Properties predicted by machine learning for possibly hypothetical materials (not first-principles results)

ML-r²SCAN, from the Fermi surface run on NbRh2Ir [I-43d, no. 220] finished: average plasma frequency = 5.1 eV
ML-DFT-r2SCAN run on Th28Zr4Fe7RhC24 [P4mm, no. 99] finished: Drude plasma frequency = 2.1 eV